Machine-learning estimates for materials that may not exist.

glassy Zr0.49La0.24Nb0.23Hf0.04O2 | ML-r2SCAN+rVV10 (remark: a learned potential made the glass) | Young's modulus 108 GPa
glassy S0.42Te0.29Ge0.29 | ML-r2SCAN+rVV10 (remark: a learned potential made the glass) | dens. 3.92 g/cc
NiTe2/single-layer ZrNCl junction | ML-r2SCAN+rVV10 with HSE06 band edges (remark: this method failed a lab check) | Schottky barrier Φ_n 0.25 eV
BFeCO6Te (P1, #1) | ML-r2SCAN+U+rVV10 | G 24.5 GPa
Si0.15625Ge0.71875Sn0.125/Ge0.875Sn0.125 interface on a (110) Ge substrate | ML-HSE06 + spin-orbit coupling (remark: this method failed a lab check) | conduction band offset of Ge0.875Sn0.125 with respect to Si0.15625Ge0.71875Sn0.125 -0.09 eV
PbHg3CdZn4Ti3Se16 (P1) | ML-HSE06 | predicted energy band gap 1.37 eV
Ca-Zn-Ga compound Ca2ZnGa (Fm-3m, #225) | ML-r2SCAN | predicted energy band gap 0.00 eV
Sc3MoB7 (scandium molybdenum boride) (Cmcm, #63) | ML-r2SCAN | bulk modulus 207 GPa
Al2O3 covered by crystalline Hf3Au | ML-r2SCAN (remark: a learned potential made the glass; this method failed a lab check) | effective metal work function 3.72 eV
Ag2Pd2O7 (silver palladium oxide) (Imma, #74) | ML-r2SCAN | α_V/3 at 300 K 7.7 10⁻⁶/K
monolayer WSSe (S side down) on NiSi2(110) | ML-r2SCAN+rVV10 with HSE06 band edges (remark: this method failed a lab check) | Schottky barrier Φ_n 0.87 eV
Ba2B4Se13 (P2_1/c, #14), Au dopant on a Se site | ML-DD-RSH-CAM (remark: further charges may be stable) | (+/0) CTL above the VBM 0.90 eV
Ba2TeS (R-3m, #166), temperature: 300 K | ML-r2SCAN+rVV10 | lattice thermal conductivity κ_l in the absence of isotopic disorder 3.7 W/(m·K)
Pt3Si (platinum silicide) (Pnma, #62), Pt–Si antisite pair, charge: 0 | ML-r2SCAN | E_f (close antisite pair) 2.06 eV
Cu2Sn2O5 (copper tin oxide) (P-1, #2) | ML-r2SCAN+rVV10 | G 35.0 GPa
B-terminated AlB2(0001)/Rh(111) interface | ML-r2SCAN+rVV10 (remark: this method failed a lab check) | reversible work per unit area to separate the interface into two free surfaces 4.64 J m-2